Estimated by a model fitted to DFT

{"compound": "polar orthorhombic HfO2", "space_group": "Pca2_1", "system": "Mg atom occupying a Hf lattice site next to a Fe atom occupying a Hf lattice site (Mg_Hf–Fe_Hf)", "method": "estimated HSE", "remark": "shallow levels aren't counted", "transition level ε(2+/+) measured from the VBM [eV]": 0.49}